However they are worded, all statements below give machine-learned estimates of the named method's results, not calculations or measurements. Some random noise has been added.

The table lists the ML-predicted HSE06 pair binding energy (neutral charge states, negative if unbound) for the nearest-neighbour pair of the C_O substitutional defect and the F_O substitutional defect in rock-salt MgO as 5.05 eV.
Note that the ML-predicted HSE06 pairing energy (isolated neutral defects minus neutral pair, positive if bound) for a pair of adjacent defects in SiGe, ordered as zinc blende (the real alloy is random) comprising C on the Si sublattice and an interstitial Ag atom is about 0.1 eV.
The ML-predicted r2SCAN dopant segregation energy (best interface site relative to the semiconductor interior, negative if the interface is preferred) for Bi substituting for Si at the interface between Sb and SiGe(001) (remark: an idealized interface) is -1.2 eV.
ML-predicted r2SCAN+rVV10 | the Cu(111)-on-pseudobrookite-type Ta3N5(011) interface carrying an amount of Cl equivalent to 0.56 ML (remark: this method failed its lab check) | relaxed work of separation (cost per unit area of detaching the film, with the impurity on the more favourable face) | 0.53 J/m²
Question: For an extra Hf atom between lattice sites trapped by a single NV defect in Ge (Fd-3m), what is the neutral-interstitial binding energy in ML-predicted HSE06? Answer: 5.0 eV.
The best-site segregation energy for an interstitial H atom sitting between the Sr film and the Si(001) surface (remark: an idealized interface), according to ML-predicted r2SCAN, is -1.7 eV.
Estimated stepwise interstitial binding energy for the defect in Si made by adding the Hf interstitial to the vacancy-centred C4V cluster (remark: all defects neutral) (ML-predicted HSE06): 5.6 eV.
ML-predicted HSE06 puts the defect binding energy (pair and separate parts all uncharged, positive means bound) for the Li_i defect and the N interstitial on neighbouring sites in GaP (F-43m) at about 2.3 eV.
If ML-predicted HSE06 is used for the first-neighbour pair formed by Ni on a host lattice site and a substitutional Nb atom in Si (Fd-3m), the resulting binding energy (energy released when two neutral defects form a neutral pair) is 2.27 eV.
Q: What is the ML-predicted HSE06 defect-pair binding energy for a pair of adjacent defects in SiGe, ordered as zinc blende (the real alloy is random) comprising the F interstitial and one W atom in an interstitial position (remark: all defects neutral)? A: about 0.9 eV.
If you need the neutral binding energy (referenced to the two isolated neutral defects, positive if pairing is favoured) for a single Pd interstitial as a nearest neighbour of H at a site normally held by O in bixbyite In2O3, ML-predicted HSE06 gives 2.2 eV.
